Estimates for ideal, clean interfaces

surrogate r2SCAN+rVV10 run on ScB₂(101̄1) with a VB(010) overlayer finished: interface separation energy = 4.63 J/m^2
surrogate r2SCAN+rVV10 run on VRh₃(100) with a LaCd(110) overlayer finished: interface separation energy = 3.51 J/m^2
surrogate r2SCAN+rVV10 run on YCu₅(112̄1) with a V₃B₂(100) overlayer finished: interface separation energy = 3.84 J/m^2
surrogate r2SCAN+rVV10 run on TbNiSb(110) with a t-ZrO₂(100) overlayer finished: interface separation energy = 1.61 J/m^2
surrogate r2SCAN+rVV10 run on Immm V3B4(001) on I-42d SiO2(001) (remark: this method failed a lab check: work of separation) finished: interface separation energy = 2.32 J/m^2
surrogate r2SCAN+rVV10 run on MgAg(110) with a Ta₂C(011̄1) overlayer finished: interface separation energy = 2.39 J/m^2
surrogate r2SCAN+rVV10 run on P63/mmc InGaO3(0001) on R-3m B6P(0001) finished: interface separation energy = 3.12 J/m^2
surrogate r2SCAN+rVV10 run on P4/nmm BiOBr(001) on Fm-3m RbH(100) finished: interface separation energy = 0.23 J/m^2
surrogate r2SCAN+rVV10 run on AgAlS₂(103) with an AgGaS₂(103) overlayer finished: interface separation energy = 1.36 J/m^2
surrogate r2SCAN+rVV10 run on rhombohedral Al₂O₃(0001) with a Pt₃Te₄(0001) overlayer (remark: this method failed a lab check: work of separation) finished: interface separation energy = 0.49 J/m^2
surrogate r2SCAN+rVV10 run on Mo₂B(001) with a LaMg₂(100) overlayer finished: interface separation energy = 2.78 J/m^2
surrogate r2SCAN+rVV10 run on TiSi(110) with a WP₂(010) overlayer finished: interface separation energy = 2.31 J/m^2
surrogate r2SCAN+rVV10 run on CaNb₂O₆(010) with an InNbO₄(010) overlayer finished: interface separation energy = 2.17 J/m^2
surrogate r2SCAN+rVV10 run on PbBrF(001) with a BiOI(001) overlayer finished: interface separation energy = 0.33 J/m^2
surrogate r2SCAN+rVV10 run on 6H SiC(0001)B with a RbErO₂(0001) overlayer finished: interface separation energy = 0.8 J/m^2
surrogate r2SCAN+rVV10 run on R-3m RbTbS2(10-11) on Fd-3m Ge(100) finished: interface separation energy = 0.7 J/m^2